Machine-learning estimates, not calculations

ML-r²SCAN+rVV10 run on Hf2N2S(0001) covered by W5Si3(110) (remark: this method failed a lab check: work of separation) finished: work of separation = 2.33 J/m²
ML-r²SCAN+rVV10 run on P6/mmm FeSn(0001) on P21/c Ca3WO6(001) (remark: this method failed a lab check: work of separation) finished: work of separation = 1.1 J/m²
ML-r²SCAN+rVV10 run on CoSi(100) covered by TaRu(101) finished: work of separation = 4.34 J/m²
ML-r²SCAN+rVV10 run on GeS(100) covered by Tm(10-10) (remark: this method failed a lab check: work of separation) finished: work of separation = 2.81 J/m²
ML-r²SCAN+rVV10 run on Cmcm CrB(111) on I41md TaP(001) finished: work of separation = 5.22 J/m²
ML-r²SCAN+rVV10 run on ScAlO3(001) covered by Nb3Si(110) (remark: this method failed a lab check: work of separation) finished: work of separation = 2.37 J/m²
ML-r²SCAN+rVV10 run on XeF2(101) covered by Ag(100) (remark: this method failed a lab check: work of separation) finished: work of separation = 1.89 J/m²
ML-r²SCAN+rVV10 run on Im-3m Ta(110) on R-3 ZnGeO3(0001) (remark: this method failed a lab check: work of separation) finished: work of separation = 1.64 J/m²
ML-r²SCAN+rVV10 run on I4/mmm Pt2Si(101) on Pm-3m HoTl(110) finished: work of separation = 3.04 J/m²
ML-r²SCAN+rVV10 run on KZnF3(110) covered by BaZnO2(01-12) finished: work of separation = 1.2 J/m²
ML-r²SCAN+rVV10 run on Cmc21 Zn2PN3(100) on Pmc21 AlInN2(010) [wurtzite (10-10)] finished: work of separation = 1.64 J/m²
ML-r²SCAN+rVV10 run on RbLaO2(0001) covered by MoP(10-10) (remark: this method failed a lab check: work of separation) finished: work of separation = 0.66 J/m²
ML-r²SCAN+rVV10 run on SiO2(100) (I-42d) covered by InI(010) finished: work of separation = 1.08 J/m²
ML-r²SCAN+rVV10 run on tetragonal HfO2(100) covered by TiGa3(001) (remark: this method failed a lab check: work of separation) finished: work of separation = 1.62 J/m²
ML-r²SCAN+rVV10 run on RhSi(100) covered by LuS(100) finished: work of separation = 2.18 J/m²
ML-r²SCAN+rVV10 run on Ce(111)–RuO2(101) interface (remark: this method has passed no lab check, and failed one on pairs that react) finished: work of separation = 5.29 J/m²
ML-r²SCAN+rVV10 run on In2Ge2O7(111) covered by Ti2GaN(0001) (remark: this method failed a lab check: work of separation) finished: work of separation = 4.61 J/m²
ML-r²SCAN+rVV10 run on NaTmS2(0001) covered by triclinic HfZrO4(101) [baddeleyite (-101)] finished: work of separation = 0.78 J/m²
ML-r²SCAN+rVV10 run on Ge(110) covered by CuGaSe2(103) finished: work of separation = 1.36 J/m²
ML-r²SCAN+rVV10 run on GdGaO3(001) covered by Dy(0001) (remark: this method failed a lab check: work of separation) finished: work of separation = 2.34 J/m²
ML-r²SCAN+rVV10 run on Pm-3m LuPd(111) on I4mm Pb2ZrTiO6(110) [perovskite (100)] (remark: this method failed a lab check: work of separation) finished: work of separation = 2.48 J/m²
ML-r²SCAN+rVV10 run on MnTiO3(0001) covered by hexagonal CdSe(0001)A finished: work of separation = 0.76 J/m²
ML-r²SCAN+rVV10 run on CaI2(0001) covered by hexagonal CdSe(11-20) finished: work of separation = 0.16 J/m²
ML-r²SCAN+rVV10 run on Ti2O3(0001) covered by Zr(0001) finished: work of separation = 2.46 J/m²
ML-r²SCAN+rVV10 run on BaAu2P4(001) covered by Ta3B2(100) (remark: this method failed a lab check: work of separation) finished: work of separation = 3.41 J/m²
ML-r²SCAN+rVV10 run on SrMnO3(100) covered by ZnGa2S4(100) finished: work of separation = 0.83 J/m²
ML-r²SCAN+rVV10 run on BaO2H2(001) covered by CaIn2P2(0001) finished: work of separation = 1.04 J/m²
ML-r²SCAN+rVV10 run on Y5Si3(0001) covered by Re(0001) finished: work of separation = 3.56 J/m²
ML-r²SCAN+rVV10 run on R-3m Sb(0001) on Pm-3m AuZn(110) finished: work of separation = 0.85 J/m²
ML-r²SCAN+rVV10 run on NiGe(101) covered by Yb(111) finished: work of separation = 2.65 J/m²
ML-r²SCAN+rVV10 run on FePt(100) covered by Ti8Se3(001) finished: work of separation = 4.18 J/m²
ML-r²SCAN+rVV10 run on HfB12(111) covered by NiSb(0001) finished: work of separation = 3.92 J/m²